Neural-network predictions for materials that may not exist (not simulated directly):

Task: estimate the ML-r2SCAN result for a stack with a mixed oxide of gadolinium (50%) and zirconium (50%) between amorphous SiO2 and amorphous HfO2 (remark: a learned potential made the glass; this method failed a lab check; the HfO2 is largely crystalline).
Answer: ΔVt -0.26 V

Task: estimate the ML-r2SCAN result for amorphous SiO2/HfO2 with an oxide layer of 50% Ga and 50% Li (remark: a learned potential made the glass; this method failed a lab check; the HfO2 is largely crystalline).
Answer: ΔVt -0.53 V

Q: What does ML-r2SCAN give for a stack with a mixed oxide of gallium (75%) and lithium (25%) between amorphous SiO2 and amorphous HfO2 (remark: a learned potential made the glass; this method failed a lab check; the HfO2 is largely crystalline)?
A: The ΔVt is -0.30 V.

Q: What does ML-r2SCAN give for amorphous SiO2/HfO2 with an oxide layer of 50% Tc and 50% P (remark: a learned potential made the glass; this method failed a lab check; the HfO2 is largely crystalline)?
A: The ΔVt is -0.33 V.

Q: What does ML-r2SCAN give for a stack with a mixed oxide of rubidium (50%) and tin (50%) between amorphous SiO2 and amorphous HfO2 (remark: a learned potential made the glass; this method failed a lab check; the HfO2 is largely crystalline)?
A: The ΔVt is -1.11 V.

Q: What does ML-r2SCAN give for an amorphous SiO2/HfO2 gate stack with 3.6×10¹⁴ cations/cm² in its 50% Ge–50% Nb oxide dipole layer (remark: a learned potential made the glass; this method failed a lab check; the HfO2 is largely crystalline)?
A: The ΔVt is -0.15 V.

Q: What does ML-r2SCAN give for a stack with a mixed oxide of beryllium (75%) and magnesium (25%) between amorphous SiO2 and amorphous HfO2 (remark: a learned potential made the glass; this method failed a lab check; the HfO2 is largely crystalline)?
A: The ΔVt is -0.03 V.

Task: estimate the ML-r2SCAN result for SiO2/HfO2 (amorphous, dipole layer: U oxide, cation dose: 10.9×10¹⁴/cm²) (remark: a learned potential made the glass; this method failed a lab check; the HfO2 is largely crystalline).
Answer: ΔVt -0.26 V

Task: estimate the ML-r2SCAN result for a stack with a mixed oxide of barium (50%) and molybdenum (50%) between amorphous SiO2 and amorphous HfO2 (remark: a learned potential made the glass; this method failed a lab check; the HfO2 is largely crystalline).
Answer: ΔVt -0.85 V

Q: What does ML-r2SCAN give for amorphous SiO2/HfO2 with an oxide layer of 75% P and 25% Sn (remark: a learned potential made the glass; this method failed a lab check; the HfO2 is largely crystalline)?
A: The ΔVt is -0.42 V.

Task: estimate the ML-r2SCAN result for an amorphous SiO2/HfO2 gate stack with 10.9×10¹⁴ cations/cm² in its 50% Ag–50% Y oxide dipole layer (remark: a learned potential made the glass; this method failed a lab check; the HfO2 is largely crystalline).
Answer: ΔVt -0.86 V

Task: estimate the ML-r2SCAN result for amorphous SiO2/HfO2 with an oxide layer of 75% C and 25% La (remark: a learned potential made the glass; this method failed a lab check; the HfO2 is largely crystalline).
Answer: ΔVt -0.66 V